Estimates, from a fitted model

For each compound: ML-estimated high-frequency dielectric constant; ML-estimated highest optical phonon frequency [cm⁻¹]; ML-estimated volume per atom [Å³]; ML-estimated isotropic shear modulus [GPa]; ML-estimated fundamental band gap [electron-volts]
SnCs2BaS4 [P31, #144] | 3.99 360 33.6 10 3.35
AgCu2PS4 | 7.0 513 18.69 26 2.44
Nd2Co0.01Ni0.99O4 | 4.73 668 12.89 70 3.39
AgZn3SrSb2As | 14.8 204 23.3 26 0.48
PbZr0.43Ti0.57O3 | 5.8 755 13.45 42 3.60
TaRbTe2 | 10.5 201 29.2 26 0.61
Tl6CdIn2O7 | 6.1 524 19.27 17 2.11
GaSbSe2 | 11.2 242 26.2 18 0.95
PdCaNd2O6 | 4.99 641 13.13 65 1.89
Rb0.8Na1.2NiAs2 | 8.7 318 23.9 15 0.50
Fe12Mg2Ca2O22 | 5.3 714 10.62 71 1.94
Hf0.5Y0.5O1.9 | 4.02 796 12.85 100 4.99
Pb3SrNb2O9 | 5.5 830 15.00 40 3.33
Li3Au2Cl9 | 3.63 405 22.6 8 2.17
Al0.66In0.34N | 4.75 769 11.91 100 3.49
ScCl2 | 4.66 329 23.3 15 1.79